Surrogate-model predictions

At the ML-r2SCAN+rVV10 level, a film of KF(100) on CoAl2O4(100) shows a W_sep of 0.83 J m⁻².
According to ML-r2SCAN+rVV10, Fm-3m Al(100) on P6222 NbGe2(10-11) has a W_sep of 2.46 J m⁻².
At the ML-r2SCAN+rVV10 level, a film of Er2O2Se(0001) on BaCu4S3(010) shows a W_sep of 0.47 J m⁻².
According to ML-r2SCAN+rVV10, a film of Co2FeAl(111) on Nb4O5(201) has a W_sep of 2.9 J m⁻².